Estimates from a network trained on simulations for possibly hypothetical materials

La2CuGa3 (Pmm2) was studied in ML-r2SCAN, where its interband ε$_{2}$ at 2 eV equals 13.0.

Cs$_{3}$V$_{2}$Rh$_{6}$Se$_{16}$ (cesium vanadium rhodium selenide) (#139) was studied in ML-r2SCAN, where its shear-wave speed c$_{s}$ equals 1.74 km s⁻¹.